Approximate values: calculated results with some random noise added.

The minimum energy found with respect to the nearest pair for charge +1 and defect–defect distance 4.26 Å for Al on Sn's site next to a vacancy of O in rutile SnO2 (P42/mnm), according to approximate r2SCAN, is about 0.8 eV.
System: a substitutional Si dopant next to a substitutional Sn dopant (Si_Ge–Sn_Ge) in Ge (germanium); functional: approximate r2SCAN; minimum energy found with respect to the nearest pair for charge 0 and defect–defect distance 5.68 Å: -0.2 eV.
Note on an aluminum–oxygen divacancy (V_Al–V_O) in rhombohedral LAO: minimum energy found with respect to the nearest pair for charge -1 and defect–defect distance 4.34 Å with approximate r2SCAN is about 1.19 eV.
Evaluating the minimum energy found with respect to the nearest pair for charge +1 and defect–defect distance 4.72 Å for N substituting for O next to an O-site vacancy (N_O–V_O) in monoclinic hafnia (P21/c) with approximate r2SCAN gives about 0.39 eV.
The approximate r2SCAN result for the minimum energy found with respect to the nearest pair for charge -1 and defect–defect distance 3.68 Å of a vacancy of O next to a vacancy of Sc in cubic Sc2O3 (Ia-3) is about 1.34 eV.
With exchange and correlation described by approximate r2SCAN, the minimum energy found with respect to the nearest pair for charge -4 and defect–defect distance 4.72 Å for N substituting for O next to an Y-site vacancy (N_O–V_Y) in cubic yttria (Ia-3) (remark: N_O–v_Y(-4) may not be converged) is -0.71 eV.
The approximate r2SCAN functional places the minimum energy found with respect to the nearest pair for charge 0 and defect–defect distance 4.13 Å for F substituting for O next to N substituting for O (F_O–N_O) in c-indium(III) oxide at about 0.22 eV.
Note on F substituting for S next to a S-site vacancy (F_S–V_S) in 2H-molybdenum disulphide (remark: F_S–v_S(+1) has its parts in two layers): minimum energy found with respect to the nearest pair for charge +1 and defect–defect distance 4.77 Å with approximate r2SCAN is -0.11 eV.
Based on approximate r2SCAN, the minimum energy found with respect to the nearest pair for charge 0 and defect–defect distance 4.36 Å for a C-on-Si antisite defect next to a C-on-Si antisite defect (C_Si–C_Si) in 3C-silicon carbide is estimated at -0.07 eV.
Approximate r2SCAN predicts the minimum energy found with respect to the nearest pair for charge +2 and defect–defect distance 4.71 Å for a substitutional Sb dopant next to a substitutional Sb dopant (Sb_Ge–Sb_Ge) in Ge (germanium) to be about -0.24 eV.
In the approximate r2SCAN description of Si on Al's site next to a vacancy of O in α-Al2O3 (R-3c) (remark: Si_Al–v_O can rearrange into a lower defect), the minimum energy found with respect to the nearest pair for charge +3 and defect–defect distance 3.22 Å is about -0.10 eV.
What does approximate r2SCAN give for the minimum energy found with respect to the nearest pair for charge -2 and defect–defect distance 4.34 Å of N substituting for O next to N substituting for O (N_O–N_O) in α-aluminum oxide? about -0.2 eV.
What does approximate r2SCAN give for the minimum energy found with respect to the nearest pair for charge -1 and defect–defect distance 3.74 Å of F on O's site next to Mg on Hf's site in HfZrO4 (Pc, an ordered alloy)? 0.45 eV.
Approximate r2SCAN puts the minimum energy found with respect to the nearest pair for charge +3 and defect–defect distance 3.56 Å for Nb substituting for Ti next to an O-site vacancy (Nb_Ti–V_O) in rutile (titania) (remark: sensitive to the host's soft mode; Nb_Ti–v_O(+3) may not be converged) at about -0.06 eV.
Modelling F substituting for O next to F substituting for O (F_O–F_O) in anatase titania (I41/amd) with approximate r2SCAN, one finds that the minimum energy found with respect to the nearest pair for charge +2 and defect–defect distance 3.78 Å is about -0.04 eV.
For C substituting for O next to Sc substituting for Zr (C_O–Sc_Zr) in m-zirconium dioxide, the minimum energy found with respect to the nearest pair for charge -3 and defect–defect distance 4.4 Å expected from approximate r2SCAN is about -0.5 eV.
With approximate r2SCAN, the minimum energy found with respect to the nearest pair for charge 0 and defect–defect distance 4.54 Å for C substituting for N next to Sn substituting for Ga (C_N–Sn_Ga) in GaN (gallium(III) nitride) is 0.7 eV.
